ML estimates for materials that may not exist

tetragonal ScGa3N4 (P-42m), antisite nitrogen on the gallium sublattice (N_Ga) by ML-HSE06 hybrid DFT (remark: further charges may be stable) → transition level above valence band (0/-1) 2.38 eV
Y2W3O12 (Pbcn), Mg on Y's site by ML-r2SCAN with HSE06 band edges (remark: further charges may be stable) → transition level above valence band (0/-1) 1.61 eV
Sr4Ca2O3F9 (C2/c), U on O's site by ML-r2SCAN with HSE06 band edges (remark: further charges may be stable) → transition level above valence band (0/-1) 3.81 eV
monoclinic ScVO8Se2 (P2_1/c), zirconium at the scandium position (Zr_Sc) by ML-DD-RSH-CAM (remark: further charges may be stable) → transition level above valence band (0/-1) 4.10 eV
tetragonal GaInP2 (I-42d), carbon at the phosphorus position (C_P) by ML-HSE06 hybrid DFT (remark: further charges may be stable) → transition level above valence band (0/-1) 0.04 eV
orthorhombic PbB2O4 (Ama2), oxygen self-interstitial (O_i) by ML-HSE06 hybrid DFT (remark: further charges may be stable) → transition level above valence band (0/-1) 2.37 eV
monoclinic Zn5Hg3Se8 (Pm), mercury vacancy (V_Hg) by ML-HSE06 hybrid DFT (remark: further charges may be stable) → transition level above valence band (0/-1) 0.27 eV
Ga2O3 (C2/m), N on O's site by ML-r2SCAN with HSE06 band edges (remark: further charges may be stable) → transition level above valence band (0/-1) 2.95 eV
rhombohedral WCu2O4 (R-3), cobalt at the oxygen position (Co_O) by ML-r2SCAN with HSE06 band edges (remark: further charges may be stable) → transition level above valence band (0/-1) 1.45 eV
hexagonal MgKP3O9 (P-6c2), lithium at the magnesium position (Li_Mg) by ML-r2SCAN with HSE06 band edges (remark: further charges may be stable) → transition level above valence band (0/-1) 1.86 eV
orthorhombic BaSi2O5 (Pnma), iodine at the oxygen position (I_O) by ML-HSE06 hybrid DFT (remark: further charges may be stable) → transition level above valence band (0/-1) 4.90 eV
tetragonal Ga2AgAsSe2 (I-4m2), nickel at the gallium position (Ni_Ga) by ML-r2SCAN+rVV10 with HSE06 band edges (remark: further charges may be stable) → transition level above valence band (0/-1) 0.34 eV
rhombohedral NbTa3Li4O12 (R3), nickel at the tantalum position (Ni_Ta) by ML-HSE06 hybrid DFT (remark: further charges may be stable) → transition level above valence band (0/-1) 1.42 eV
MnTi2Y3Se2S6 (P-3m1, No. 164), C on the Mn site by ML-r2SCAN+rVV10 with HSE06 band edges (remark: further charges may be stable) → transition level above valence band (0/-1) 0.77 eV
orthorhombic AuAgSe (Cmcm), gold vacancy (V_Au) by ML-HSE06 hybrid DFT (remark: further charges may be stable) → transition level above valence band (0/-1) 0.02 eV
AgTi4(PO4)6 (P-1), Ni on Ag's site by ML-DD-RSH-CAM (remark: further charges may be stable) → transition level above valence band (0/-1) 3.65 eV